Surrogate-model predictions

VTc(110) [Pm3̄m] on top of Ac(111) [Fm3̄m] / ML-r²SCAN+rVV10 / work of separation 3.03 J/m²
CoGe(100) [C2/m] on top of CaGeN₂(110) [I4̄2d] / ML-r²SCAN+rVV10 (remark: this method failed a lab check: work of separation) / work of separation 1.44 J/m²
Ti(101̄0) [P6₃/mmc] on top of Pt₃Si(110) [C2/m] / ML-r²SCAN+rVV10 / work of separation 5.22 J/m²
F-43m NiMnSb(110) on Fm-3m Rb2TeCl6(110) / ML-r²SCAN+rVV10 (remark: this method failed a lab check: work of separation) / work of separation 1.04 J/m²